junction between GaSb0.875As0.125 and Hg0.125Mg0.875S0.5625Se0.4375, pseudomorphic on InP(001) | ML-HSE06 + SOC (remark: this method failed a lab check) | hole barrier from the first layer into the second: 2.3 eV
junction between GaAs and In0.3125Al0.6875As0.375Sb0.625, pseudomorphic on GaAs(110) | ML-HSE06 + SOC (remark: this method failed a lab check) | hole barrier from the first layer into the second: -0.7 eV
junction between Al0.5Ga0.5P0.6875Sb0.3125 and Al0.5In0.5P, pseudomorphic on GaAs(001) | ML-HSE06 + SOC (remark: this method failed a lab check) | hole barrier from the first layer into the second: 0.8 eV
junction between Al0.25Ga0.75As0.0625Sb0.9375 and AlSb, pseudomorphic on InP(001) | ML-HSE06 + SOC (remark: this method failed a lab check) | hole barrier from the first layer into the second: 0.3 eV
junction between Zn0.5Hg0.5S and In0.125Ga0.875As0.6875Sb0.3125, pseudomorphic on GaAs(001) | ML-HSE06 + SOC (remark: this method failed a lab check) | hole barrier from the first layer into the second: -1.5 eV
junction between Ga0.25Al0.75As and AlP0.3125As0.6875, pseudomorphic on Ge(001) | ML-HSE06 + SOC (remark: this method failed a lab check) | hole barrier from the first layer into the second: 0.2 eV
Ge/Si0.03125Ge0.875Sn0.09375 on Ge(110) | ML-HSE06 + SOC (remark: this method failed a lab check) | hole barrier from the first layer into the second: -0.2 eV
Al0.4375Ga0.5625As0.625Sb0.375/InAs0.1875P0.8125 on InP(001) | ML-HSE06 + SOC (remark: this method failed a lab check) | hole barrier from the first layer into the second: 0.5 eV
GaAs/InP0.6875Sb0.3125 on InAs(001) | ML-HSE06 + SOC (remark: this method failed a lab check) | hole barrier from the first layer into the second: 0.2 eV
In0.4375Al0.5Ga0.0625As/In0.125Al0.5625Ga0.3125As0.375Sb0.625 on GaAs(110) | ML-HSE06 + SOC (remark: this method failed a lab check) | hole barrier from the first layer into the second: -0.7 eV
junction between In0.75Ga0.25As0.5P0.5 and InAs, pseudomorphic on GaSb(001) | ML-HSE06 + SOC (remark: this method failed a lab check) | hole barrier from the first layer into the second: 0.0 eV
In0.25Al0.75As/In0.6875Ga0.3125As0.5P0.5 on InP0.5625Sb0.4375(110) | ML-HSE06 + SOC (remark: this method failed a lab check) | hole barrier from the first layer into the second: -0.1 eV